Calculated results with some random noise added

At the approximate hybrid DFT (HSE06) level, a S atom occupying a C lattice site neighboring a vanadium atom occupying a Si lattice site in 4H-SiC shows an association energy (> 0 is attractive) for S(C)⁺¹ + vanadium(Si)⁻¹ → (S(C)–vanadium(Si))⁰ of 1.53 eV.
At the approximate HSE06 level, diffusing B interstitials with charge +3 in HfSiO4 (zircon-type) shows a long-range migration barrier (along [0 0 1]) of 1.08 eV.
According to approximate HSE06, a complex of nitrogen on the oxygen site and silicon at a hafnium site in polar orthorhombic HfO2 has a complex binding energy, N_O(+3) + Si_Hf(0) → N_O–Si_Hf(+3) of 2.47 eV.
According to approximate r2SCAN, Al_int^+1 in MoS2 (bulk 2H) has a migration barrier (within the (0 0 1) plane) of 0.8 eV.
At the approximate HSE06 level, the B_Ga substitutional defect and one F atom in an interstitial position side by side in wurtzite GaN (remark: B_Ga–F_i can rearrange into a lower defect) shows a E(0/-1) − E_VBM of 1.39 eV.
According to approximate r2SCAN, Mg substituting Ti and migrating via a Ti vacancy in Ti (hcp) has an energy barrier for diffusion (excluding formation) (within the (0 0 1) plane) of 0.95 eV.
According to approximate r2SCAN, interstitially diffusing P in the -1 charge state in ZnTe (zinc-blende) (remark: The final single points moved r2SCAN's barrier by -0.15 eV, so it depends on the k-points, or on which electronic state a run finds) has a migration energy (at least along [1 0 -1]) of 0.31 eV.
According to approximate HSE06, the B_C-V_C complex in cubic diamond (C) has a binding energy of the +1 complex of 3.25 eV.